{"compound": "junction between In0.9375Al0.0625As and In0.1875Al0.8125As0.625Sb0.375, (001) orientation, at the in-plane lattice constant of InP", "method": "ML-HSE06+SOC", "remark": "this method failed a lab check", "valence band lineup (In0.9375Al0.0625As measured from In0.1875Al0.8125As0.625Sb0.375) [eV]": 0.06}
{"compound": "Fr5InTe4", "space_group": "I222", "system": "(011) surface", "method": "ML-r²SCAN+rVV10", "IP [eV]": 3.41}
{"compound": "monoclinic HfS3(001)/tetragonal BiOI(001) stack", "method": "ML-r²SCAN+rVV10", "remark": "this method failed a lab check", "work of separation per unit area [J m⁻²]": 0.25}
{"compound": "CoCu4", "space_group": "Imma", "method": "ML-r²SCAN", "ωp [eV]": 5.76}
{"compound": "junction between In0.75Ga0.25As and In0.5625Al0.1875Ga0.25As, (001) orientation, at the in-plane lattice constant of GaAs", "method": "ML-HSE06+SOC", "remark": "this method failed a lab check", "valence band lineup (In0.75Ga0.25As measured from In0.5625Al0.1875Ga0.25As) [eV]": 0.17}
{"compound": "K3Ag3As2", "space_group": "R-3m", "system": "Se-for-As substitution", "method": "ML-HSE", "remark": "further charges may be stable", "(+/0) CTL above the VBM [eV]": 1.61}
{"compound": "I41md TaAs(103) on I4/mcm TlInSe2(211)", "method": "ML-r²SCAN+rVV10", "remark": "this method failed a lab check", "work of separation per unit area [J m⁻²]": 0.63}
{"compound": "InAlBiAs", "space_group": "I2_12_12_1", "system": "neutral In vacancy, In-rich", "method": "ML-GGA-PBEsol", "formation energy [eV]": 2.21}